Typical ML-estimated bandgap of Ca2GeS4: 2.84 eV
The room-temperature ML-estimated band gap of Nd1.7Pr0.3O3 is 5.49 eV.